Surrogate-model predictions for known or invented materials.

With ML-hybrid DFT (HSE06), we obtain for H19C12I6N3F4 in P-1 an estimated band gap of 1.9 eV.

Calculations on PbI$_{2}$ monolayer supported on Pt(110) with ML-r²SCAN+rVV10 with HSE06 band edges (remark: this method failed a lab check) yield an electron barrier of 0.7 eV.

Calculations on La4RhPS2 in P2/m with ML-r²SCAN+rVV10 yield a bulk modulus of 75 GPa.

With ML-r²SCAN+U, we obtain for triclinic Ni$_{8}$CuV$_{7}$Ba$_{16}$O$_{48}$ in P1, triclinic (T = 300 K) an isotopically pure lattice thermal conductivity of 1.6 W/(m K).

With ML-DFT (r2SCAN), we obtain for orthorhombic Sc$_{2}$Sr$_{2}$O$_{5}$ in Immm, orthorhombic (T = 300 K) an isotopically pure lattice thermal conductivity of 4 W/(m K).

Calculations on amorphous Te$_{57}$Se$_{24}$Ge$_{11}$Sb$_{8}$ with ML-r²SCAN+D3 (remark: a learned potential made the glass) yield an estimated gap without tail states of 1.1 eV.

With ML-r²SCAN+rVV10, we obtain for the (001) surface of Sr2Nb2O7 in P21 an ionization potential of 6.2 eV.

With ML-DFT (r2SCAN), we obtain for W$_{54}$Nb$_{46}$ glass (remark: a learned potential made the glass; the modulus is about 15% above a fully relaxed glass's) a Young's modulus of 158 GPa.

With ML-r²SCAN with hybrid band edges, we obtain for amorphous Sc0.9In0.1O1.29N0.14 on GaN (remark: a learned potential made the glass; this method failed a lab check) an electron barrier of 1.1 eV.

With ML-DFT (r2SCAN), we obtain for the (01$\bar{1}$8) surface of rhombohedral CoK$_{6}$F$_{8}$ in R$\bar{3}$, rhombohedral a surface energy of 0.3 J/m2.

Calculations on Ba5ScTe6 in C2/m with ML-r²SCAN+rVV10 yield an estimated band gap of 0.0 eV.

With ML-DFT (r2SCAN), we obtain for tetragonal W$_{3}$MnTi$_{2}$N$_{8}$ in I422, tetragonal a bulk modulus of 254 GPa.